Formula  Method  Remark  ΔE$_{f}$ [eV/atom]
(SnO$_{2}$)$_{0.73}$(ZnO)$_{0.19}$(WO$_{3}$)$_{0.08}$ glass  ML-r2SCAN+rVV10  a learned potential made the glass  -1.76
(Ga$_{2}$O$_{3}$)$_{0.56}$(Al$_{2}$O$_{3}$)$_{0.44}$ glass  ML-r2SCAN+rVV10  a learned potential made the glass  -2.52
Si$_{0.64}$Zr$_{0.24}$La$_{0.12}$O$_{1.585}$N$_{0.237}$ glass  ML-r2SCAN+rVV10  a learned potential made the glass  -2.95
Fe$_{83}$Ba$_{7}$Si$_{6}$B$_{4}$ glass  ML-r²SCAN  a learned potential made the glass  0.11
Ca$_{39}$Te$_{48}$Se$_{13}$ glass  ML-r2SCAN+rVV10  a learned potential made the glass  -1.11
amorphous Sb22Ge18Se50S10  ML-r2SCAN+rVV10  a learned potential made the glass  -0.19
amorphous Si70Ti30 oxide  ML-r2SCAN+rVV10  a learned potential made the glass  -3.04
amorphous In67Sn23Mo10 oxide  ML-r2SCAN+rVV10  a learned potential made the glass  -1.84
amorphous Zr18Nb15Ca55Ba12  ML-r²SCAN  a learned potential made the glass  0.19
(SiO$_{2}$)$_{0.494}$(B$_{2}$O$_{3}$)$_{0.235}$(GeO$_{2}$)$_{0.185}$(MgO)$_{0.086}$ glass  ML-r2SCAN+rVV10  a learned potential made the glass  -2.59
Si$_{42}$Sb$_{34}$Te$_{24}$ glass  ML-r2SCAN+rVV10  a learned potential made the glass  0.13
Ge$_{29}$Sb$_{13}$Se$_{58}$ glass  ML-r2SCAN+rVV10  a learned potential made the glass  -0.17